Surrogate-model predictions for real and hypothetical materials

With ML-r2SCAN+rVV10, we obtain for CoGe2(201) on a Pd5B2(11-1) substrate (remark: this method failed a lab check) a work of interfacial separation of 2.95 J/m².
With ML-r2SCAN+rVV10, we obtain for Ibam SiSe2(100) on P63/m Ca5P3O12F(11-20) (remark: this method failed a lab check) a work of interfacial separation of 0.23 J/m².
Calculations on AlGaAs2(100) [zincblende (110)] on an Y2SiO5(20-1) substrate with ML-r2SCAN+rVV10 (remark: this method failed a lab check) yield a work of interfacial separation of 1.12 J/m².
Calculations on YB2(10-11) on a CaZrO3(001) substrate, coincidence cell 3 with ML-r2SCAN+rVV10 (remark: this method failed a lab check) yield a work of interfacial separation of 1.84 J/m².